Estimates for ideal, clean interfaces

Task: estimate the estimated r2SCAN+rVV10 result for Pd3B(110) on Zr9S2(001).
Answer: separation work 4.3 J/m2

Q: What does estimated r2SCAN+rVV10 give for TiRu(100) on rhodium(100)?
A: The separation work is 6 J/m2.

Q: What does estimated r2SCAN+rVV10 give for Sr4As2O(001) on cadmium metaarsenate (10-12)?
A: The separation work is 2.1 J/m2.

Q: What does estimated r2SCAN+rVV10 give for tantalum dioxide (110) on thallium tetrafluoroaluminate (001) (remark: this method failed a lab check: work of separation)?
A: The separation work is 0.3 J/m2.

Task: estimate the estimated r2SCAN+rVV10 result for titanium disilicide (010) (Cmcm) on neodymium oxychloride (001) (remark: this method failed a lab check: work of separation).
Answer: separation work 0.6 J/m2

Q: What does estimated r2SCAN+rVV10 give for aluminum antimonide (110) on silver indium selenide (101)?
A: The separation work is 0.8 J/m2.

Q: What does estimated r2SCAN+rVV10 give for tantalum disilicide (10-10) on RbO(001) (remark: this method failed a lab check: work of separation)?
A: The separation work is 0.4 J/m2.

Task: estimate the estimated r2SCAN+rVV10 result for I4/mmm Nd2O2Te(103) on Cmcm Sr2Ta2O7(010).
Answer: separation work 0.9 J/m2

Task: estimate the estimated r2SCAN+rVV10 result for hexagonal gallium nitride (0001)A on 6H silicon carbide (0001)A.
Answer: separation work 4.3 J/m2

Q: What does estimated r2SCAN+rVV10 give for P21/c Co2Al9(001) on I4/mmm PbF4(001) (remark: this method failed a lab check: work of separation)?
A: The separation work is 7.5 J/m2.

Task: estimate the estimated r2SCAN+rVV10 result for dysprosium oxytelluride (103) on CaMg2As2(0001).
Answer: separation work 0.9 J/m2

Q: What does estimated r2SCAN+rVV10 give for R-3m Sb(0001) on Cmc21 MoP2(111)?
A: The separation work is 0.8 J/m2.

Task: estimate the estimated r2SCAN+rVV10 result for ScPt3(100) on lanthanum oxysulfide (01-11) (remark: this method failed a lab check: work of separation).
Answer: separation work 1.6 J/m2

Task: estimate the estimated r2SCAN+rVV10 result for NdGa2(10-11) on tin(110).
Answer: separation work 1.6 J/m2

Task: estimate the estimated r2SCAN+rVV10 result for TbZn(100) on tin dioxide (100) (remark: this method failed a lab check: work of separation).
Answer: separation work 4.7 J/m2

Q: What does estimated r2SCAN+rVV10 give for LuMg(110) on lithium chloride (100) (remark: this method failed a lab check: work of separation)?
A: The separation work is 0.5 J/m2.